Machine-learning estimates, not calculations

{"compound": "4H-carborundum", "space_group": "P63mc, no. 186", "system": "diffusion of the S_C-Va_C complex, charge state -2", "method": "ML-predicted r²SCAN", "migration barrier [eV]": 3.91}